crystal; symmetry; functional; R(650 nm) [%]
Ni5Ru3; Cmmm; ML-r²SCAN; 75.9
Cu4AuGa2 intermetallic; R3m; ML-r²SCAN; 73.8
Sr2ZrSc3 intermetallic; P4/mmm; ML-r²SCAN; 57.0
MnSiGe; I4/m; ML-r²SCAN; 52.4
V2Co3Ga3; Immm; ML-r²SCAN; 55.2
Sr2Pd3AgZn4 intermetallic; P-4m2; ML-r²SCAN; 72.5
ZrPd6Sb; P4/mmm; ML-r²SCAN; 55.9
Ta2AlGaAg3Pt4; P1; ML-r²SCAN; 52.7